# A fitted model's guesses for known or invented materials (not first-principles results)

According to ML-r²SCAN+rVV10, OsAgRb2Br6 [No. 164] has a ΔH_f of -0.96 eV per atom.
According to ML-r2SCAN, Pt12Ag5Cu5TiTa [No. 47] has a ΔH_f of -0.32 eV per atom.
At the ML-r2SCAN level, V2ZnGa8Ni9Au8 [P-31m] shows a ΔH_f of -0.22 eV per atom.
According to ML-r²SCAN+rVV10, BaSr6B3Pd23 [Fmmm] has a ΔH_f of -0.54 eV per atom.
According to ML-vdW-DF3-opt2, RhGaSrBa [No. 123] has a ΔH_f of -0.39 eV per atom.
According to ML-PBEsol, MnIr [No. 221] has a ΔH_f of -0.10 eV per atom.
According to ML-r²SCAN+U+rVV10, VOF3 [No. 113] has a ΔH_f of -2.72 eV per atom.
According to ML-r²SCAN+rVV10, Rb4SrSi2ThO8 [No. 12] has a ΔH_f of -2.81 eV per atom.
According to ML-r²SCAN+rVV10, IrY6Se5 [No. 12] has a ΔH_f of -1.90 eV per atom.
At the ML-r2SCAN level, NiFeIn4Zn [No. 63] shows a ΔH_f of 0.02 eV per atom.
At the ML-r2SCAN level, Ga3CuPt4 [No. 229] shows a ΔH_f of -0.51 eV per atom.
According to ML-r²SCAN+rVV10, Al2MgSiAs4 [No. 121] has a ΔH_f of -0.50 eV per atom.
At the ML-r2SCAN level, CrTi4Sb2 [No. 140] shows a ΔH_f of -0.39 eV per atom.
At the ML-r²SCAN+U level, Rh4In3SrO12 [No. 204] shows a ΔH_f of -1.53 eV per atom.
At the ML-r2SCAN level, ZnLa7 [No. 62] shows a ΔH_f of -0.06 eV per atom.
At the ML-r²SCAN+rVV10 level, Si6H20Br2Cl2O2 [No. 2] shows a ΔH_f of -0.41 eV per atom.